Every entry in this file is a machine-learned estimate of what the listed functional would return, not a calculated or measured result. Some random noise has been added.

In the estimated HSE06 description of the Ca_{C}–Li_{i} complex in diamond (C), the binding energy Eb for neutral pair from neutral constituents (positive if bound) is 4.6 eV.
[estimated HSE06] The Eb (neutral defects, positive means attraction) for the sodium–zinc complex (Na(Si)–Zn(Ge)) in zinc-blende Si0.5Ge0.5 (F-43m, ordered arrangement of the alloy atoms) is 1.52 eV.
What does estimated r²SCAN give for the interfacial segregation energy of the Fe interstitial at the buried interface of VRh-covered silicon(001) (remark: an idealized interface)? about -2.4 eV.
In the case of a complex of the F_Se substitutional defect and F on the Se sublattice at nearest-neighbour separation in molybdenum diselenide monolayer, the pair stabilization energy (energy saved by combining two neutral defects into a neutral complex) from estimated HSE06 is about 0.8 eV.
Property: work of separation after relaxation; system: a film of silver(111) on dinickel silicide (210) with 0.83 ML of F at the interface (remark: not checked against measurements); estimated r²SCAN value: 0.4 J m⁻².
